Crystal & Space group & System & Functional & Remark & Result \\
\hline
InAgTeS & Cc & - & ML-HSE06 hybrid DFT & - & electronic permittivity 7.33 \\
Y3Sr2In3 & P-62m & (10-10) surface & ML-RPBE & - & adsorption energy of CO by RPBE -1.91 eV \\
Ca2MnPt4Ga3 & C2/m & - & ML-r2SCAN meta-GGA & - & formation energy -0.90 eV per atom \\
Pca21 Bi2MoO6(120) on I23 Bi12SiO20(100) & - & - & ML-r2SCAN+rVV10 with HSE06 band edges & - & valence offset (film less substrate) -0.34 eV \\
LuB2/AlGaN2(0001) & - & - & ML-r2SCAN with HSE06 band edges & this method failed a lab check & electron barrier 1.47 eV \\
FeBi3Sb3Se2O18 & P-6m2 & - & ML-HSE06 hybrid DFT & - & estimated band gap 1.75 eV \\
SrTe(100) [Fm-3m]/Ca3GeO(001) [Imma] & - & - & ML-r2SCAN+rVV10 with HSE06 band edges & - & valence offset (film less substrate) -2.57 eV \\
C7H10SrClN2O4 & P-1 & - & ML-r2SCAN+rVV10 & - & electron effective mass 9.1 electron masses \\
glassy SiSrMgOxNy (Si:Sr:Mg = 70:19:11, O:N = 90:10) & - & - & ML-r2SCAN meta-GGA & a learned potential made the glass & formation energy -2.80 eV/atom \\
defect chalcopyrite ZnIn2Se4 & - & In(i) & ML-r2SCAN with HSE06 band edges & further charges may be stable & transition level above valence band (+1/0) 1.93 eV \\
LaPtNbO6 & P-1 & - & ML-r2SCAN meta-GGA & - & formation energy -2.46 eV per atom \\
Tl(0001)/SiC(11−20) (4H structure) & - & - & ML-r2SCAN+rVV10 & this method failed a lab check & work of separation 1.23 J/m² \\
In14AsP12N & R3m & - & ML-LAK & - & estimated band gap 0.67 eV \\
Ca2TaMoO6 & P21/m & - & ML-r2SCAN+U & - & shear modulus 88 GPa \\
monolayer SnO on Fe(110) & - & - & ML-r2SCAN+rVV10 & - & unrelaxed work of separation 1.72 J/m² \\
glassy Ga6Sb33Se51Te10 & - & - & an ML model of a learned potential & - & density 5.24 g/cm³ \\
K3NiFe3O8 & C2/m & - & ML-r2SCAN+U & - & formation energy -1.57 eV per atom \\
glassy Hf0.54Zr0.22La0.14Si0.1O1.93 & - & - & ML-r2SCAN meta-GGA & a learned potential made the glass & static dielectric constant 19.2 \\
C11H16NO5P & P21 & - & ML-r2SCAN+rVV10 & - & hole mass 10.0 m_e \\
AlSn3SbO8 & P-4 & (112) surface & ML-r2SCAN meta-GGA & - & ionization energy 5.71 eV \\
ScCo2B2 & I4/mmm & - & ML-r2SCAN meta-GGA & - & bulk modulus 200 GPa \\
Sr2Mg2Sb2Te & R-3m & - & ML-r2SCAN+rVV10 & - & bulk modulus 40.2 GPa \\
La2CuRu3Mn4 & P-4m2 & - & ML-r2SCAN meta-GGA & - & bulk modulus 100 GPa \\
CaS6F2 & C2/m & (010) surface, from the bulk band edges & ML-HSE06 hybrid DFT & - & ionization energy 6.38 eV \\